Surrogate-model predictions

Task: estimate the ML-r²SCAN+rVV10 result for the W5Si3 (101) (W5Si3 type)/Pd (111) interface (remark: this method has passed no lab check, and failed one on pairs that react).
Answer: separation work 4.6 J/m2

Q: What does ML-r²SCAN+rVV10 give for RbCaF3 (100) (Pm-3m) with a CdTe (100) (F-43m) overlayer?
A: The ideal work of separation (W_sep) is 0.5 J/m2.

Task: estimate the ML-r²SCAN+rVV10 result for Fm-3m La(111) on F-43m BP(100) (remark: this method failed a lab check: work of separation).
Answer: ideal work of separation (W_sep) 3.3 J/m2

Q: What does ML-r²SCAN+rVV10 give for Pm-3m ScAl3(100) on F-43m ZnSe(100) (remark: this method failed a lab check: work of separation)?
A: The ideal work of separation (W_sep) is 1.4 J/m2.